Estimates, from a fitted model

Each compound, then its ML-estimated band-gap energy [eV]
K0.3Rb0.7Cl 8.2
Fe2AuI7 2.1
BiOCl0.43Br0.57 2.9
SrAg2Ge0.7Si0.3Se4 1.5
Ga1.6Sm0.4Te3 0.8
Te2SbS1.36Se0.64I3 (#63) 1.2
Ti0.38Ga0.62Sb3 0.34
Sr2B6H4O13 6.7
AgZn2BiSe4 1.1
K2RbAuCl6 1.9
GaAg0.4Cu0.6S2 2.5
NiP0.5V1.5O6 2.1
Cu1.93Zn0.833Mg0.147Si1.03Se4 2.3
K(AgS)2 1.4
RbNiCl2.85H0.15 (#194) 3.4
Cd0.86Mg0.14Se 2.0
Zn0.98Cr0.02Cl2 5.1
CdAg2(PHg3)2 0.61
NaAg2SbS3 2.1
RbRhO2 1.8
Ca3ScRhO6 2.8
GeSO 4.0
Bi2FCN3 2.1
Cu2GePdSe4 0.9